ML-G0W0 with spin-orbit coupling gives YRhSe3 (space group Pnma, orthorhombic) an estimated band gap of 0.86 eV. ML-HSE06 hybrid DFT predicts that Li3NbS4 (space group I-42m) has an estimated band gap of 3.34 eV. ML-HSE06 with spin-orbit coupling gives Nd9YTe15As6 (space group I4mm, tetragonal) (remark: 4f levels left out) an estimated band gap of 0.00 eV. ML-HSE06 hybrid DFT gives La6Ni2Cd3P6 (space group P-4m2, tetragonal) an estimated band gap of 0.00 eV. ML-HSE06 hybrid DFT predicts that Cs2AgP (space group Cmcm, orthorhombic) has an estimated band gap of 1.62 eV. ML-HSE06 hybrid DFT gives C4H9NO2S (space group P-1) an estimated band gap of 5.42 eV. ML-HSE06 hybrid DFT gives K3Bi2I6Br3 (space group P-3m1) an estimated band gap of 2.63 eV. ML-HSE06 hybrid DFT gives PbAl2O4 (lead aluminate) (space group Ama2, orthorhombic) an estimated band gap of 5.31 eV. ML-HSE06 hybrid DFT predicts that Y6Sb3AsPN (space group C2/m, monoclinic) has an estimated band gap of 0.00 eV. ML-HSE06 hybrid DFT gives Co3Rh2Ir4 (space group C2/m, monoclinic) an estimated band gap of 0.00 eV. ML-HSE06 hybrid DFT gives ScSbSe3 (space group C2/c, monoclinic) an estimated band gap of 1.53 eV. ML-HSE06 hybrid DFT gives Na3Eu2YbBiSb2 (space group P4/mmm) an estimated band gap of 0.90 eV. ML-evGW0 predicts that Rh2Al4O9 (space group P-3c1) has an estimated band gap of 4.19 eV. ML-DD-r²SCANH with spin-orbit coupling gives CaB2O4 (calcium metaborate) (space group Imma, orthorhombic) an estimated band gap of 9.35 eV. ML-HSE06 hybrid DFT gives CaCd2O3 (space group Cmc2_1, orthorhombic) an estimated band gap of 2.37 eV. ML-HSE06 hybrid DFT predicts that Y7ZnN2O14 (space group R3, rhombohedral) has an estimated band gap of 1.77 eV. ML-G0W0 with spin-orbit coupling gives HfZnAsN (space group Pmmn) an estimated band gap of 1.00 eV. ML-HSE06 hybrid DFT gives Sr4O3S (space group P2/c, monoclinic) an estimated band gap of 4.22 eV. ML-GW (G0W0 from HSE06) gives Ba2AgBi (space group Fm-3m, cubic) an estimated band gap of 0.47 eV. ML-HSE06 hybrid DFT predicts that PdIrHfO6 (space group P-31c, trigonal) has an estimated band gap of 0.41 eV. ML-HSE06 hybrid DFT gives LiYTeS (space group P3m1, trigonal) an estimated band gap of 2.37 eV. ML-HSE06 hybrid DFT predicts that Ca2GeI6 (space group P-31m, trigonal) has an estimated band gap of 3.73 eV. ML-HSE06 hybrid DFT predicts that Fr2Ga3PdI2Br5 (space group Pmm2, orthorhombic) has an estimated band gap of 1.32 eV. ML-HSE06 hybrid DFT gives NaInGe2Se6 (space group C2/c, monoclinic) an estimated band gap of 1.66 eV. ML-HSE06 hybrid DFT gives RbZnF3 (rubidium trifluorozincate) (space group Cmcm, orthorhombic) an estimated band gap of 6.59 eV. ML-HSE06 hybrid DFT gives Ca2Sb2Se5 (space group Pnma) an estimated band gap of 1.44 eV. ML-HSE06 hybrid DFT gives ScZr4Te3 (space group Pmmn, orthorhombic) an estimated band gap of 0.00 eV. ML-HSE06 hybrid DFT gives Lu2NiO3(O2) (space group C2/m, monoclinic) an estimated band gap of 2.37 eV. ML-HSE06+D3 gives Al8In3Ga5Sb16 (space group P-1, triclinic) an estimated band gap of 1.17 eV. ML-HSE06 hybrid DFT predicts that K4BaV6O18 (space group R3c, rhombohedral) has an estimated band gap of 4.56 eV. ML-HSE06 hybrid DFT predicts that NiOsPt5Au2 (space group I4/mmm, tetragonal) has an estimated band gap of 0.00 eV. ML-HSE06 hybrid DFT predicts that PmScSiO5 (space group P2_1/c, monoclinic) (remark: 4f levels left out) has an estimated band gap of 6.36 eV.